Estimated by a model fitted to DFT

a film of HfIr3(100) on WO3(001) was studied in ML-r2SCAN+rVV10 (remark: this method failed a lab check: work of separation), where its work of interfacial separation equals 1.96 J m⁻².
a film of PtSi(100) on NiAl(111) was studied in ML-r2SCAN+rVV10, where its work of interfacial separation equals 3.9 J m⁻².
Within ML-r2SCAN+rVV10, Im-3m Ta(100) on Pnma YF3(010) (remark: this method failed a lab check: work of separation) is found to have a work of interfacial separation of 0.87 J m⁻².
I4/mmm TiGa3(112) on Pna21 MgSiN2(010) was studied in ML-r2SCAN+rVV10 (remark: this method failed a lab check: work of separation), where its work of interfacial separation equals 2.02 J m⁻².
Within ML-r2SCAN+rVV10, a film of YGe3(010) on Pt5Se4(001) is found to have a work of interfacial separation of 2.45 J m⁻².
Within ML-r2SCAN+rVV10, a film of ScRh3(111) on AgBr(100) (remark: this method failed a lab check: work of separation) is found to have a work of interfacial separation of 1.6 J m⁻².
a film of TlSe(100) on InP(111)B was studied in ML-r2SCAN+rVV10, where its work of interfacial separation equals 0.89 J m⁻².
Within ML-r2SCAN+rVV10, a film of GaAs(110) on Pb2ZrTiO6(110) [perovskite (100)] is found to have a work of interfacial separation of 0.66 J m⁻².
Fm-3m CaO(100) on Fm-3m LaN(100) was studied in ML-r2SCAN+rVV10, where its work of interfacial separation equals 0.54 J m⁻².
a film of Sr3Ti2O7(001) on BaF2(110) was studied in ML-r2SCAN+rVV10, where its work of interfacial separation equals 0.52 J m⁻².
Os(0001) on SrO(001) (rock salt structure) was studied in ML-r2SCAN+rVV10 (remark: this method failed a lab check: a work of adhesion's change between two substrates), where its work of separation (WoS) equals 1.02 J m⁻².
a film of SnSe(010) [Cmcm] on CaF2(110) was studied in ML-r2SCAN+rVV10, where its work of interfacial separation equals 0.38 J m⁻².